elemental rhodium, dilute limit of Ga doping / ML-r2SCAN / heat of solution from its element -1.23 eV